Surrogate-model predictions

With ML-predicted r2SCAN+rVV10, we obtain for Si<sub>2</sub>N<sub>2</sub>O (100) deposited on AlGaN<sub>2</sub> (100) [wurtzite (11-20)] an interface separation energy of 2.82 J/m^2.
Calculations on CuAu(101) on GeO2(101) (rutile structure) with ML-predicted r2SCAN+rVV10 (remark: this method failed a lab check: a work of adhesion's change between two substrates) yield a work of interfacial separation per unit area of 1.04 J/m^2.
With ML-predicted r2SCAN+rVV10, we obtain for Nb<sub>2</sub>AlC (0001) deposited on Ru<sub>5</sub>Si<sub>3</sub> (110) an interface separation energy of 5.33 J/m^2.
Calculations on PtSe<sub>2</sub> (0001) deposited on Ag<sub>2</sub>BaS<sub>2</sub> (0001) with ML-predicted r2SCAN+rVV10 (remark: this method failed a lab check: work of separation) yield an interface separation energy of 0.56 J/m^2.
With ML-predicted r2SCAN+rVV10, we obtain for RhTe (10-10) deposited on LuN (100) (remark: this method failed a lab check: work of separation) an interface separation energy of 0.76 J/m^2.
With ML-predicted r2SCAN+rVV10, we obtain for MgH<sub>2</sub> (110) deposited on InAs (110) an interface separation energy of 0.77 J/m^2.
Calculations on Pm-3m CoAl(110) on Fm-3m PbF2(110) with ML-predicted r2SCAN+rVV10 (remark: this method failed a lab check: work of separation) yield an interface separation energy of 1.24 J/m^2.
Calculations on a film of LiCoO2(0001) on HfO2(011) (Pbca) with ML-predicted r2SCAN+rVV10 yield an interface separation energy of 1.85 J/m^2.
With ML-predicted r2SCAN+rVV10, we obtain for Nb<sub>3</sub>Si<sub>2</sub> (100) deposited on InI (001) (remark: this method failed a lab check: work of separation) an interface separation energy of 1.63 J/m^2.
Calculations on LaPd<sub>3</sub> (111) deposited on Rh<sub>2</sub>P (111) with ML-predicted r2SCAN+rVV10 yield an interface separation energy of 2.48 J/m^2.
With ML-predicted r2SCAN+rVV10, we obtain for Cu (111) deposited on Nb<sub>2</sub>AlC (0001) an interface separation energy of 4.34 J/m^2.
With ML-predicted r2SCAN+rVV10, we obtain for Ge<sub>4</sub>As<sub>2</sub>Te<sub>7</sub> (0001) deposited on BiOF (001) an interface separation energy of 0.31 J/m^2.
With ML-predicted r2SCAN+rVV10, we obtain for Pm-3m MgAu(100) on P63/mmc Cd(10-10) an interface separation energy of 1.69 J/m^2.
With ML-predicted r2SCAN+rVV10, we obtain for CrO<sub>2</sub> (100) deposited on LaMg (100) an interface separation energy of 4.18 J/m^2.
With ML-predicted r2SCAN+rVV10, we obtain for Be (0001) deposited on tetragonal PbTiO<sub>3</sub> (100) (remark: this method failed a lab check: work of separation) an interface separation energy of 1.34 J/m^2.
Calculations on hexagonal La (0001) deposited on NiAs (10-10) with ML-predicted r2SCAN+rVV10 yield an interface separation energy of 2.88 J/m^2.